crystal	symmetry	functional	k-linear conduction-band spin-splitting coefficient [eV Å]
Sr2MgSnS5	Cmc21	ML-r2SCAN + SOC	0.0904
C$_7$H$_{10}$NaClN$_2$O$_4$	No. 2	ML-r2SCAN + SOC	0.0000
Cu$_2$BAlSe$_2$S$_2$	No. 5	ML-r2SCAN + SOC	0.0792
sodium thallium bismuth bromide (Na$_2$TlBiBr$_6$)	No. 146	ML-r2SCAN + SOC	0.6545
C$_{12}$H$_9$Br$_3$O$_2$Zn	No. 5	ML-r2SCAN + SOC	0.0783
TaCr2NO4	Iba2	ML-r2SCAN + SOC	0.1031
cesium rhodium magnesium selenide (CsRhMgSe$_3$)	No. 63	ML-r2SCAN + SOC	0.0000
tin uranium oxide (SnU$_2$O$_8$)	No. 15	ML-r2SCAN + SOC	0.0000
TiGeF$_6$	No. 2	ML-r2SCAN + SOC	0.0000
C$_8$H$_8$Bi$_2$O$_4$S$_2$	No. 14	ML-r2SCAN + SOC	0.0000
ZnBi$_2$Te$_2$S$_2$	No. 166	ML-r2SCAN + SOC	0.0000
sodium copper hafnium selenide (NaCuHf$_2$Se$_5$)	No. 63	ML-r2SCAN + SOC	0.0000